Calculated results with some random noise added

With approximate HSE06, we obtain for Ca on Hf's site next to W on Hf's site in monoclinic HfO2 (P21/c) a pair binding energy for ($\mathrm{Ca_{Hf}}$-$\mathrm{W_{Hf}}$)$^{0}$ from $\mathrm{Ca_{Hf}}^{2-}$ + $\mathrm{W_{Hf}}^{2+}$ (energy cost of separating the pair) of 1.23 eV.